Estimates for ideal, clean interfaces

* cubic LaRh2(111)/cubic ScPd3(111): ML-estimated r²SCAN+rVV10 interfacial work of separation 3.04 J/m^2
* hexagonal LaCu2(10-11)/cubic CsPbCl3(110): ML-estimated r²SCAN+rVV10 (remark: this method failed a lab check: work of separation) interfacial work of separation 0.91 J/m^2
* P63/mmc NiSb(10-10) on Pm-3m NdB6(111): ML-estimated r²SCAN+rVV10 interfacial work of separation 1.01 J/m^2
* P4/mbm V3B2(100) on Cmcm TiSi2(001): ML-estimated r²SCAN+rVV10 interfacial work of separation 4.46 J/m^2